Machine-learning estimates for materials that may not exist (not first-principles results):

Calculations on a cubic KZnF$_3$ (100)/orthorhombic PtF$_4$ (110) junction with ML-r²SCAN+rVV10 with HSE06 band edges yield a valence band offset of KZnF$_3$ with respect to PtF$_4$ of 0.08 eV. Calculations on a β-AlIn$_{0.25}$Ga$_{0.75}$O$_3$/β-AlIn$_{0.5}$Ga$_{0.5}$O$_3$ heterostructure grown on β-Al$_{0.25}$In$_{0.5}$Ga$_{1.25}$O$_3$(010) with an ML model of a dielectric-dependent hybrid + spin-orbit coupling (remark: this method failed a lab check) yield a conduction band offset of β-AlIn$_{0.5}$Ga$_{0.5}$O$_3$ with respect to β-AlIn$_{0.25}$Ga$_{0.75}$O$_3$ of -0.46 eV. Calculations on Li2HgSnTeSe3 (space group Pc) with ML-HSEsol yield a predicted electronic band gap of 1.87 eV. With ML-r²SCAN, we obtain for Tl in the Mo matrix (T = 750 K) a free energy of grain boundary segregation of -1.33 eV. With ML-r²SCAN+rVV10, we obtain for single-layer α-In$_2$Se$_3$ (octahedral In down) supported on CoSi$_2$ (111) a work of adhesion W$_{adh}$ for rigid separation of 1.21 J/m². Calculations on InSbTe3 (space group P2/m) with ML-r²SCAN+rVV10 yield a predicted electronic band gap of 0.00 eV. Calculations on amorphous Ge91Ga9 oxide with ML-r²SCAN+rVV10 (remark: a learned potential made the glass) yield a formation energy of -1.71 eV per atom. Calculations on a cubic SrO (100)/orthorhombic PbBr$_2$ (001) junction with ML-r²SCAN+rVV10 with HSE06 band edges yield a valence band offset of SrO with respect to PbBr$_2$ of 0.59 eV. With ML-r²SCAN+rVV10, we obtain for Ca$_6$Rh$_2$NSe (space group P2$_1$/c) a ħω_p of 1.95 eV. Calculations on Ru at infinite dilution in Ag with ML-r²SCAN yield a ΔH$_{sol}$ (elemental solute reference) of 2.03 eV. With ML-r²SCAN, we obtain for TiFe$_6$Mo$_6$As$_6$C (space group Cmmm) a predicted electronic band gap of 0.00 eV. Calculations on Mn(HSO4)2 (space group P21/c) with ML-r²SCAN+U yield an elastic shear modulus of 19.1 GPa. With ML-r²SCAN, we obtain for Li4Zn2GaNbS8 (space group P-42m) an elastic shear modulus of 16.8 GPa. With ML-r²SCAN+rVV10, we obtain for Sr$_2$BiAlS$_5$ (space group Pnma) a predicted electronic band gap of 2.80 eV. With ML-r²SCAN, we obtain for Mn3Sn12RuSe17 (space group Aea2) a r2SCAN electronic dielectric constant of 17.1. Calculations on LuWO$_4$ (space group P2/c) with ML-r²SCAN+U yield an effective mass of holes of 5.2 m0. Calculations on ZrV$_6$As$_4$ (space group P-6m2) with ML-r²SCAN yield a predicted electronic band gap of 0.00 eV. Calculations on In$_{16}$Ni$_3$Sb$_{11}$P$_8$ (space group Pm) with ML-r²SCAN+rVV10 yield a bulk modulus of 59 GPa. Calculations on an Al$_{0.1875}$Ga$_{0.8125}$As/AlAs$_{0.0625}$P$_{0.9375}$ heterostructure grown on GaAs(001) with ML-HSE06 + spin-orbit coupling (remark: this method failed a lab check) yield a conduction band offset of AlAs$_{0.0625}$P$_{0.9375}$ with respect to Al$_{0.1875}$Ga$_{0.8125}$As of -0.44 eV. Calculations on Y3Zr6Sc3N5 (space group P3) with ML-r²SCAN yield a mean linear CTE at 300 K of 7.1 ppm/°C. Calculations on Mn replacing Cu in NaCuTiS$_3$ (space group Pnma) with ML-r²SCAN with HSE06 band edges (remark: further charges may be stable) yield a (+/0) CTL above the VBM of 0.68 eV. With ML-r²SCAN, we obtain for the (311) surface of Ni7Pd5 (space group C2/m) a γ$_{surf}$ of 1.64 J/m². Calculations on Ba0.5Ca0.5HfO3/SrHfO3 on PbSnO3(001) with an ML model of a dielectric-dependent hybrid + spin-orbit coupling (remark: this method failed a lab check) yield a valence band offset of Ba$_{0.5}$Ca$_{0.5}$HfO$_3$ with respect to SrHfO$_3$ of -0.01 eV. Calculations on Ca10Ti13N27 (space group Cm) with ML-r²SCAN yield a predicted electronic band gap of 0.00 eV.